Estimated by a model fitted to DFT

| compound | method | remark | interfacial work of separation [J/m^2] |
|---|---|---|---|
| Cr3C2(001)/Ca4P2O(001) interface | ML-estimated r2SCAN+rVV10 | this method failed a lab check: work of separation | 1.8 |
| K(110) on SnO2-ended BaSnO3(001) (cubic perovskite structure) | ML-estimated r2SCAN+rVV10 | this method failed a lab check: a work of adhesion's change between two substrates | 1.7 |
| HfMo2(110)/Pt2Ge(10-10) interface | ML-estimated r2SCAN+rVV10 | - | 5 |
| Li2Te(110)/SrCN2(01-12) interface | ML-estimated r2SCAN+rVV10 | - | 0.4 |
| film of NiAl(110) on C(0001) (graphite type) | ML-estimated r2SCAN+rVV10 | this method failed its lab check | 0.3 |
| P4/nmm LaOCl(001) on Fm-3m CdF2(110) | ML-estimated r2SCAN+rVV10 | - | 0.7 |
| Ni2Ge(100)/WO3(001) interface | ML-estimated r2SCAN+rVV10 | this method failed a lab check: work of separation | 0.9 |
| NbP(001)/YNi2(100) interface | ML-estimated r2SCAN+rVV10 | - | 3.6 |
| MoSi2(001)/AlInN2(010) [wurtzite (10-10)] interface | ML-estimated r2SCAN+rVV10 | this method failed a lab check: work of separation | 2.8 |
| Pm-3m NbIr3(100) on Im-3m Nb(111) | ML-estimated r2SCAN+rVV10 | - | 5.3 |
| Rh2P(100)/NbSe2(0001) interface | ML-estimated r2SCAN+rVV10 | - | 2.2 |
| CuMnAs(100)/Ru7B3(0001) interface | ML-estimated r2SCAN+rVV10 | - | 4.1 |
| YGa2(0001)/Mo2N(001) interface | ML-estimated r2SCAN+rVV10 | - | 2.5 |
| V8N(100)/Pd(110) interface | ML-estimated r2SCAN+rVV10 | - | 5 |
| Cu2CdGeSe4(001)/KMgF3(100) interface | ML-estimated r2SCAN+rVV10 | - | 0.4 |
| NbSe2(0001)/Li2PdO2(011) interface | ML-estimated r2SCAN+rVV10 | this method failed a lab check: work of separation | 0.5 |
| Ti2C(100)/TiGe2(010) interface | ML-estimated r2SCAN+rVV10 | - | 2.6 |
| V2B3(111)/LaRh(010) interface | ML-estimated r2SCAN+rVV10 | - | 2.4 |
| Pt2Si(112)/RuS2(100) interface | ML-estimated r2SCAN+rVV10 | this method failed a lab check: work of separation | 1.7 |
| Fm-3m Cu(100) on P-31m PbSb2O6(10-11) | ML-estimated r2SCAN+rVV10 | this method failed a lab check: work of separation | 1.6 |
| CdCl2(0001)/PtF4(110) interface | ML-estimated r2SCAN+rVV10 | - | 0.2 |
| Mo3B2(110)/ThSe(100) interface | ML-estimated r2SCAN+rVV10 | - | 3 |
| cubic TaN(100)/AgGaSe2(101) interface | ML-estimated r2SCAN+rVV10 | this method failed a lab check: work of separation | 1.3 |
| Pm-3m HfRu(100) on P4/mmm TaRu(110) | ML-estimated r2SCAN+rVV10 | - | 5.3 |
| Pd2Si(10-10)/CaZnF4(101) interface | ML-estimated r2SCAN+rVV10 | this method failed a lab check: work of separation | 0.9 |
| Lu2Si2O7(110)/GeAsSe(001) interface | ML-estimated r2SCAN+rVV10 | - | 0.3 |
| Au(100)/Al(100) interface | ML-estimated r2SCAN+rVV10 | - | 3 |
| MoB2(10-11)/Pd(100) interface | ML-estimated r2SCAN+rVV10 | - | 4.5 |
| PtGe(001)/TiC(100) interface | ML-estimated r2SCAN+rVV10 | - | 2.3 |
| TiGe2(010)/GaSb(111)A interface | ML-estimated r2SCAN+rVV10 | this method failed a lab check: work of separation | 1.3 |
| Ni3B(001)/Y2BiO2(001) interface | ML-estimated r2SCAN+rVV10 | - | 3.2 |
| Ti4O5(001)/BaZrO3(100) interface | ML-estimated r2SCAN+rVV10 | this method failed a lab check: work of separation | 2.6 |